Estimates from a network trained on simulations for possibly hypothetical materials

Task: estimate the ML-r2SCAN meta-GGA result for the Cu₃Os₄O₁₂ (100) surface (Im3̄).
Answer: surface energy 1.47 J/m2

Task: estimate the ML-r²SCAN with HSE06 band edges result for Al vacancy in GdAlO3 (R3c) (in the growth that favours it most) (remark: further charges may be stable).
Answer: formation energy with Fermi level in mid gap 0.10 eV

Q: What does ML-r2SCAN meta-GGA give for VNi9Ge2 (P4/mmm)?
A: The resistivity at 300 K is 42.2 μΩ cm.

Q: What does ML-r2SCAN meta-GGA give for beta-AgAlO₂?
A: The predicted band gap is 1.22 eV.

Q: What does ML-r2SCAN meta-GGA give for the interface between Fe and BeTe (110)?
A: The interface energy is 3.59 J/m².

Q: What does ML-r²SCAN+rVV10 with HSE06 band edges give for a film of W₅Si₃ (110) on ScNiSb (110) (remark: this method failed a lab check)?
A: The electron barrier is 0.19 eV.

Task: estimate the ML-r²SCAN+D3 result for amorphous Ge18Si5Se77 (remark: a learned potential made the glass).
Answer: formation energy -0.14 eV/atom

Task: estimate the ML-r2SCAN meta-GGA result for Lu₅Ac₃O₁₂ (I2₁2₁2₁).
Answer: predicted band gap 3.76 eV